Calculated results with some random noise added

{"compound": "3C-SiC", "system": "vacancy on the Si sublattice paired with N substituting for C at nearest-neighbour distance", "method": "approximate HSE06", "remark": "v_Si can rearrange into a lower defect", "binding energy (positive if they attract) (between neutral defects) [eV]": 2.89}
{"compound": "polar orthorhombic HfO2", "system": "F on O's site next to a vacancy of Hf", "method": "approximate HSE06", "remark": "F_O–v_Hf(-5) may not be converged; F_O–v_Hf can rearrange into a lower defect; v_Hf(-4) may not be converged; v_Hf can rearrange into a lower defect", "binding energy (positive if they attract) (F_O(-1) + v_Hf(-4) → F_O–v_Hf(-5)) [eV]": 0.64}
{"compound": "theta-Al2O3", "space_group": "C2/m", "system": "N_O substitutional defect adjacent to one F atom in place of a host O atom", "method": "approximate HSE06", "binding energy (positive if they attract) (F_O(-1) + N_O(-1) → F_O–N_O(-2)) [eV]": 0.18}
{"compound": "wurtzite GaN", "system": "nearest-neighbour pair of a single Sn atom replacing Ga and one Sn atom in place of a host Ga atom", "method": "approximate HSE06", "association energy for Sn_Ga(+1) + Sn_Ga(+1) + e⁻ → Sn_Ga–Sn_Ga(+1) [eV]": -0.62}
{"compound": "α-quartz SiO2", "space_group": "P3221", "system": "N_O-S_O complex", "method": "approximate HSE06", "complex binding energy with E_F at the conduction band's bottom [eV]": 0.16}
{"compound": "monoclinic ZrO2", "system": "substitutional F on the O site immediately neighbouring substitutional Hf on the Zr site", "method": "approximate HSE06", "binding energy (positive if they attract) (between neutral defects) [eV]": 0.21}
{"compound": "Hf0.5Zr0.5O2 in hafnia's polar orthorhombic form, with Hf and Zr in alternate (001) planes", "system": "N substituting for O with substitutional C on the O site as its nearest neighbour", "method": "approximate HSE06", "remark": "a level of C_O–N_O may be missing", "charge-conserving binding energy for C_O(+1) + N_O(-1) → C_O–N_O(0) [eV]": 2.08}